Estimates from a network trained on simulations for materials that may not exist (not first-principles results)

crystal; symmetry; method; imaginary dielectric function ε_2 (interband only) at 0.75 eV
Mg2PtAs2; P63/mmc; ML-DFT-r2SCAN; 19.6